Estimates, from a fitted model

Columns: ML-estimated volume per atom V₀ [Å³]; ML-estimated thermal conductivity [W/(m K)]; ML-estimated melting point [K]
TiNi3C 10.7, 10.3, 1600
GdRe3O12 16.2, 2.42, 1100
LiTlC4H12 10.3, 1.48, 380
FeSi4N6 10.5, 14.7, 2100
Cs9GdTe6 51, 0.60, 1100
SbAs3S4Br6 (P21/m, No. 11) 29, 0.68, 450
KLiMn2O3 13.3, 2.62, 1400
Mg2Co3H2OF12 11.0, 2.47, 990